* Ba₂SrCuCr₂F₁₄ in C2/c, #15: ML-r2SCAN+U and HSE06 strongest infrared line's intensity 685 km/mol
* Li3TlF6 in Pna21: ML-r2SCAN+rVV10 and r2SCAN strongest infrared line's intensity 344 km/mol
* La₄SrOSe₆ in C222₁, #20: ML-r2SCAN and PBEsol+U strongest infrared line's intensity 922 km/mol
* Fr2Na3Al5Cl20 in Pbcn: ML-r2SCAN+rVV10 and r2SCAN strongest infrared line's intensity 692 km/mol
* HfGe2S6 in C2/c: ML-r²SCAN strongest infrared line's intensity 718 km/mol
* Rb2PdBr4 in P4/mmm: ML-r2SCAN+rVV10 and r2SCAN strongest infrared line's intensity 99 km/mol
* Rb₂LiAlH₆ in R-3m, #166: ML-r²SCAN strongest infrared line's intensity 3898 km/mol
* Sr₂AtO₆H in I222, #23: ML-r²SCAN strongest infrared line's intensity 1016 km/mol
* GdLa₂O₄Cl in P4/mmm, #123: ML-r²SCAN strongest infrared line's intensity 2818 km/mol
* Ba4Sc2AsPS4 in P1: ML-r2SCAN+rVV10 and HSE06 strongest infrared line's intensity 936 km/mol
* Ag(H₂TiO₃)(HTiO₃) in Pc, #7: ML-r²SCAN strongest infrared line's intensity 4428 km/mol
* ZrPa₂MnNb₂O₁₄ in P-1, #2: ML-r²SCAN strongest infrared line's intensity 4369 km/mol